AgCuBeSnTe₄ (I-4), Cu vacancy
functional: ML-r²SCAN+rVV10 with HSE06 band edges
remark: further charges may be stable
charge-state transition level (0/-1) referenced to the VBM: 0.0 eV